Sc6CoCuIr2 [P4/nmm] by ML-r²SCAN → formation energy per atom -0.60 eV per atom